Surrogate-model predictions

ML-estimated r²SCAN+rVV10 gives Bi2O2Se (112) deposited on CaF2 (111) a W_sep of 0.37 J m⁻².
ML-estimated r²SCAN+rVV10 gives ZrRh3 (111) deposited on NbGe2 (10-10) a W_sep of 3.84 J m⁻².
ML-estimated r²SCAN+rVV10 gives V (110) on top of rock salt-type NbN (110) (remark: this method has passed no lab check, and failed one on pairs that react) a W_sep of 4.69 J m⁻².
ML-estimated r²SCAN+rVV10 predicts that hexagonal BN (0001) deposited on Ca3VN3 (010) has a W_sep of 0.38 J m⁻².
ML-estimated r²SCAN+rVV10 predicts that Ir (110) deposited on BaSiN2 (010) (remark: this method failed a lab check: work of separation) has a W_sep of 1.05 J m⁻².
ML-estimated r²SCAN+rVV10 gives BaAg2 (011) deposited on V (110) a W_sep of 1.96 J m⁻².
ML-estimated r²SCAN+rVV10 gives Cr3C (001) deposited on Pd2Si (10-10) a W_sep of 4.56 J m⁻².
ML-estimated r²SCAN+rVV10 predicts that CrO2 (100) deposited on Co2Al9 (001) has a W_sep of 2.86 J m⁻².
ML-estimated r²SCAN+rVV10 gives I23 Bi12SiO20(110) on Ia-3 AgSbF6(110) a W_sep of 0.55 J m⁻².
ML-estimated r²SCAN+rVV10 predicts that Pm-3m LiTl(110) on P63/mmc MoSe2(0001) (remark: this method failed a lab check: work of separation) has a W_sep of 0.56 J m⁻².
ML-estimated r²SCAN+rVV10 gives HfSi2 (010) deposited on Sr3BiN (110) (remark: this method failed a lab check: work of separation) a W_sep of 1.38 J m⁻².
ML-estimated r²SCAN+rVV10 predicts that LaSe (100) deposited on CuAl (11-2) has a W_sep of 1.47 J m⁻².
ML-estimated r²SCAN+rVV10 predicts that YPt3 (110) deposited on RuSe2 (100) (remark: this method failed a lab check: work of separation) has a W_sep of 2.41 J m⁻².
ML-estimated r²SCAN+rVV10 predicts that Ti3SiC2 (0001) deposited on Ta5N6 (0001) has a W_sep of 3.26 J m⁻².
ML-estimated r²SCAN+rVV10 gives I4/m Nb5Te4(110) on Fddd TiSi2(111) a W_sep of 0.95 J m⁻².
ML-estimated r²SCAN+rVV10 gives Pa (110) deposited on WSe2 (0001) (remark: this method failed a lab check: work of separation) a W_sep of 1.49 J m⁻².
ML-estimated r²SCAN+rVV10 gives PdSi (011) deposited on ScSb (100) a W_sep of 1.31 J m⁻².
ML-estimated r²SCAN+rVV10 gives Ta5Si3 (110) deposited on HgCdO2 (11-1) (remark: this method failed a lab check: work of separation) a W_sep of 3.75 J m⁻².
ML-estimated r²SCAN+rVV10 predicts that ScPd3 (100) deposited on Pd20Te7 (11-20) has a W_sep of 3.14 J m⁻².
ML-estimated r²SCAN+rVV10 gives Sr (001) on top of rock salt-type KBr (001) (remark: this method failed a lab check: a work of adhesion's change between two substrates) a W_sep of 0.29 J m⁻².
ML-estimated r²SCAN+rVV10 predicts that PdGa (100) deposited on Lu2Si2O7 (010) (remark: this method failed a lab check: work of separation) has a W_sep of 1 J m⁻².
ML-estimated r²SCAN+rVV10 predicts that R-3m RbPrSe2(10-11) on Pmc21 AlGaN2(010) [wurtzite (10-10)] has a W_sep of 0.68 J m⁻².
ML-estimated r²SCAN+rVV10 gives Nb5B6 (010) deposited on SiC (110) (F-43m) (remark: this method failed a lab check: work of separation) a W_sep of 4.58 J m⁻².
ML-estimated r²SCAN+rVV10 gives FePt (001) deposited on VRh3 (110) a W_sep of 5.3 J m⁻².